Surrogate-model predictions

At the ML-predicted r²SCAN+rVV10 level, cubic HfW2(111) covered by monoclinic TaSb2(10-1) shows a work of separation W_sep of 3.01 J m-2.

At the ML-predicted r²SCAN+rVV10 level, cubic PbS(110) covered by rhombohedral LiPb(11-20) (remark: this method failed a lab check: work of separation) shows a work of separation W_sep of 0.82 J m-2.